{"formula": "orthorhombic Ba3NGe2", "sg": "#62", "case": "Ba vacancy diffusion, path: the easiest", "xc": "ML-r2SCAN on a learned potential's paths", "diffusion energy barrier [eV]": 0.66}
{"formula": "HfSiS/1L-WSSe (Se side down) junction", "xc": "ML-r2SCAN+rVV10 with HSE06 band edges", "remark": "this method failed a lab check", "n-type barrier height [eV]": 1.48}
{"formula": "a-ZrO2 with a TcSi3 overlayer", "xc": "ML-r2SCAN", "remark": "a learned potential made the glass", "rigid work of separation [J/m²]": 1.79}
{"formula": "orthorhombic intermetallic WOs2Ir(001) surface", "sg": "#59", "xc": "ML-RPBE", "RPBE adsorption energy of H [eV]": -0.50}
{"formula": "cubic NdN(100) deposited on tetragonal Si3Ge(112) [diamond structure (110)]", "xc": "ML-r2SCAN+rVV10 with HSE06 band edges", "remark": "4f levels left out", "band offset VBM(NdN) − VBM(Si3Ge) [eV]": -0.56}
{"formula": "tetragonal strontium cadmium fluoride (SrCdF4)", "sg": "#140", "case": "(001) slab, from the bulk band edges", "xc": "ML-HSE06", "E_vac − E_VBM [eV]": 9.60}
{"formula": "tetragonal KTl(SeH)2", "sg": "#87", "case": "neutral V_H, H-rich", "xc": "ML-r2SCAN+rVV10", "formation energy E_f [eV]": 0.99}
{"formula": "amorphous SiO2/HfO2 with an oxide layer of 50% Ce and 50% Be", "xc": "ML-r2SCAN", "remark": "a learned potential made the glass; this method failed a lab check; the HfO2 is largely crystalline", "threshold voltage shift [V]": -0.324}
{"formula": "hexagonal Ca3Te2Se(10-10) surface", "sg": "#194", "xc": "ML-r2SCAN+rVV10", "surface energy [J/m²]": 0.67}
{"formula": "Pd(001) bonded to MgO(001) (rock salt type)", "xc": "ML-r2SCAN+rVV10 with HSE06 band edges", "n-type barrier height [eV]": 3.97}
{"formula": "Ge/ZnS0.5Se0.3125Te0.1875 interface, strained to Si (001)", "xc": "ML-HSE06+SOC", "remark": "this method failed a lab check", "band offset CBM(ZnS0.5Se0.3125Te0.1875) − CBM(Ge) [eV]": 0.03}
{"formula": "tetragonal intermetallic MgCu4AlGa2", "sg": "#123", "xc": "ML-r2SCAN", "ωp [eV]": 7.44}
{"formula": "triclinic bismuth indium tantalum oxide (Bi3InTa4O16)", "sg": "#1", "xc": "ML-r2SCAN", "effective mass (holes) [m_e]": 2.65}
{"formula": "AuCuAl2O4", "sg": "P-6m2", "case": "S on Au's site, in the growth that favours it most", "xc": "ML-r2SCAN with HSE06 band edges", "remark": "further charges may be stable", "formation energy with the Fermi level at midgap [eV]": 3.42}
{"formula": "monoclinic InGeSe", "sg": "#8", "case": "V_Ge", "xc": "ML-DD-RSH-CAM", "remark": "further charges may be stable", "(0/-1) charge transition level above the VBM [eV]": 0.58}
{"formula": "monoclinic intermetallic La3Cu11Pd3Au5", "sg": "#5", "xc": "ML-r2SCAN, quasi-harmonic to first order", "mean linear thermal expansion coefficient at 300 K from r2SCAN [ppm/K]": 14.8}
{"formula": "tetragonal barium silver hydride (Ba5Ag2H8)", "sg": "#139", "case": "(105) slab", "xc": "ML-PBEsol", "surface energy [J/m²]": 0.44}
{"formula": "amorphous Al87Ta7Nb6 oxide", "xc": "ML-r2SCAN+rVV10", "remark": "a learned potential made the glass", "E [GPa]": 155}
{"formula": "tetragonal LaCuOS(001)/tetragonal CuGaS2(101) interface, lattice match 2", "xc": "ML-r2SCAN+rVV10", "remark": "this method failed a lab check", "work of interfacial separation [J/m²]": 1.04}
{"formula": "melt-quenched amorphous YN (atomic ratio Y:N = 47:53)", "xc": "ML-r2SCAN", "remark": "a learned potential made the glass; the modulus is about 15% above a fully relaxed glass's", "E [GPa]": 102}
{"formula": "monoclinic NaSi4Ag7Hg4Se16", "sg": "#7", "case": "carriers: electrons", "xc": "ML-HSE06 with spin-orbit coupling where it matters, over all directions", "me* [m_e]": 0.169}
{"formula": "monoclinic intermetallic VNi6Pt2", "sg": "#12", "xc": "ML-r2SCAN", "shear modulus μ [GPa]": 99}
{"formula": "InxGa1−xP (x = 0.1875)/GaP1−xSbx (x = 0.3125) interface, strained to InP (001)", "xc": "ML-HSE06+SOC", "remark": "this method failed a lab check", "band offset CBM(GaP0.6875Sb0.3125) − CBM(In0.1875Ga0.8125P) [eV]": 0.08}
{"formula": "tetragonal AgTaF6(001) deposited on TiO2(112) [I4_1/amd]", "xc": "ML-r2SCAN+rVV10 with HSE06 band edges", "band offset VBM(AgTaF6) − VBM(TiO2) [eV]": -0.01}